Task: estimate the ML-r2SCAN+rVV10 with HSE06 band edges result for Ti5Se4 (110) deposited on BeO (10-10) (remark: this method failed a lab check).
Answer: ΦBn 4.56 eV

Q: What does ML-r2SCAN give for V3B2 in contact with AlGaAs2 (110)?
A: The interface energy per unit area is 1.60 J/m^2.

Task: estimate the ML-r2SCAN+rVV10 result for a neutral Te vacancy in Cs3RbTh2Te6 in C2/m (Te-rich).
Answer: E_form 4.18 eV

Task: estimate the ML-r2SCANh result for RbNdSe2 in R-3m (remark: 4f levels left out).
Answer: estimated Eg 2.83 eV

Q: What does ML-r2SCAN give for the (10-3) surface of CaW3O9 in P21/m?
A: The surface energy per unit area is 1.00 J/m^2.

Task: estimate the ML-r2SCAN+rVV10 result for the (021) facet of AlTe2 in Cmcm.
Answer: surface energy per unit area 0.24 J/m^2

Task: estimate the ML-r2SCAN result for ScCr6CuGe5 in P-6m2.
Answer: shear modulus G 81 GPa

Task: estimate the ML-r2SCAN result for CsNiV3O9 in Pm.
Answer: shear modulus G 27.8 GPa

Task: estimate the ML-r2SCAN result for the neutral Mg vacancy in Mg2In2O5 in Pna2_1 (under magnesium-rich conditions).
Answer: E_form 8.63 eV

Task: estimate the ML-r2SCAN+rVV10 result for single-layer MoSi2N4 in contact with VTe2.
Answer: ideal work of separation (unrelaxed) 0.29 J/m^2

Q: What does ML-HSE06 give for a S substitutional on Cl in Mg2BrCl3 in R-3m (remark: further charges may be stable)?
A: The E(+/0) - E_VBM is 1.31 eV.

Task: estimate the ML-r2SCAN with HSE06 band edges result for Hf5Si3 in contact with F-terminated diamond (111) (remark: this method failed a lab check).
Answer: ΦBn 0.41 eV